Surrogate-model predictions

Crystal & Functional & Remark & Separation work [J/m^2] \\
\hline
P63/mmc Zr(10-10) on Fm-3m Pt(111) & estimated r2SCAN+rVV10 & - & 5.73 \\
film of AgLaOS(001) (P4/nmm) on CuPN$_{2}$(101) (I$\bar{4}$2d) & estimated r2SCAN+rVV10 & - & 2.08 \\
film of HfTe$_{2}$(0001) (P$\bar{3}$m1) on Y$_{2}$C(0001) (R$\bar{3}$m) & estimated r2SCAN+rVV10 & - & 1.68 \\
film of V$_{3}$B$_{4}$(110) (Immm) on CaS(100) (Fm$\bar{3}$m) & estimated r2SCAN+rVV10 & this method failed a lab check: work of separation & 1.21 \\
film of SrMg(100) (Pm$\bar{3}$m) on Nb$_{2}$B$_{3}$(010) (Cmcm) & estimated r2SCAN+rVV10 & - & 2.39 \\
P4/nmm LaCuOS(001) on F-43m InAs(100) & estimated r2SCAN+rVV10 & - & 1.45 \\
film of CuAlO$_{2}$(11$\bar{2}$0) (R$\bar{3}$m) on ScAl$_{3}$C$_{3}$(0001) (P6$_{3}$/mmc) & estimated r2SCAN+rVV10 & - & 1.68 \\
film of FeSn(10$\bar{1}$0) (P6/mmm) on La$_{2}$Si$_{2}$O$_{7}$(001) (P2$_{1}$/c) & estimated r2SCAN+rVV10 & this method failed a lab check: work of separation & 1.06 \\